Predictions of a model fitted to DFT for materials that may not exist.

| Formula | Symmetry | System | Method | Remark | Valence band maximum below the vacuum level [eV] |
|---|---|---|---|---|---|
| KCS2 | P-3m1 | (0001) surface | ML-DFT (r2SCAN) | - | 4.22 |
| Be2AlSbTe2 | Cmc21 | (110) surface | ML-r2SCAN+rVV10 | - | 5.28 |
| CsNpS2O8 (010) | No. 14 | - | ML-DFT (r2SCAN) | - | 4.12 |
| WRu2ErO9 (001) | No. 8 | - | ML-DFT (r2SCAN) | 4f levels left out | 6.46 |
| Zn3Mn5O8 | R-3m | (12-32) surface | ML-r2SCAN+U | - | 4.21 |
| (PO2)AsF6 | Cmmm | (010) surface | ML-r2SCAN+rVV10 | - | 9.48 |
| SmCdB5O10 | P21/c | (100) surface | ML-DFT (r2SCAN) | 4f levels left out | 6.81 |
| Rh2MnS4 (211) | No. 227 | - | ML-DFT (r2SCAN) | - | 5.25 |
| Ti3O8S (1-11) | No. 1 | - | ML-r2SCAN+U | - | 7.37 |
| calcium molybdate (CaMoO4) | No. 148 | (0001) facet | ML-r2SCAN+U+rVV10 | - | 7.81 |
| Tb4Li2O7 (001) | No. 2 | - | ML-r2SCAN+rVV10 | 4f levels left out | 5.32 |
| zinc rhodium oxide (ZnRh2O4) | No. 227 | (111) facet | ML-DFT (r2SCAN) | - | 4.09 |